Values estimated by a neural network for possibly hypothetical materials (not simulated directly):

At the ML-r2SCAN+U and HSE06 level, Mg3OH5 (#12) shows an optical reflectivity at photon energies below E_g of 0.075.

According to ML-HSE06, Ta3Bi14Sb3O36 (C2/m) has an optical reflectivity at photon energies below E_g of 0.152.